Estimated by a model fitted to DFT

zinc-blende ZnSe, La on the Zn site next to a Si_Zn substitution | estimated HSE06 (remark: shallow levels aren't counted) | transition level above valence band (+3/+1) 1.6 eV
wurtzite ZnO (P63mc), nearest-neighbour pair of a single C atom replacing Zn and a single Fe interstitial | ML-predicted HSE06 (remark: shallow levels aren't counted) | (+4/+3) level measured from the valence band maximum 0.83 eV
alpha-Al2O3 (R-3c), complex of beryllium at an aluminum site and lithium replacing an aluminum atom | surrogate HSE06 | reaction energy gain for Be_Al(+1) + Li_Al(0) → Be_Al–Li_Al(+1) 0.98 eV
α-quartz SiO2, Ag on the Si sublattice with Li at an interstitial site as its nearest neighbour | ML-estimated HSE06 | E_B (neutral) 7.61 eV